Estimates for ideal, clean interfaces

Crystal & Method & Interface separation energy [J m⁻²] \\
\hline
Pmc21 AlGaN2(010) [wurtzite (10-10)] on F-43m CuCl(100) & surrogate r²SCAN+rVV10 & 0.9 \\